Estimates, from a fitted model

# ML-estimated refractive index
LiAgSO4, 1.64
CaH7Cu2PO9, 1.68
Ca3Fe2Ge3S12, 2.34
Rb2CdI4, 1.81
SrLa2PtO5, 2.26
K2Cd2(TeO4)3, 1.86
CuGa0.97In0.03S2, 2.64
K3LiCr2O8, 1.77
LiSiAs2O7F, 1.64
hexagonal GaN0.9O0.1 (P63mc, No. 186), 2.29
EuHfVO6, 2.05
Pb0.589Cd0.292Sr0.0952Nb0.0238F2, 1.72
K2Mg2Cr3S12 (P212121), 2.41
Na3Nb3Ge2O13 (P-62m), 1.98
CuF4Cl2O2, 1.66
Cs2KGa3F12, 1.44
RbFeI3, 2.03
tetragonal Cs2Ti(ClBr2)2 (I4/mmm, No. 139), 1.94
Ca2CuP2(H2O5)2, 1.65
Rb2Na2Ti3B10O23, 1.73
BaMg2Ga2N4, 2.35
CsHg3AsS4I2, 2.46
Cs2Zn2(MoO4)3, 1.75
CoF2H4O2, 1.50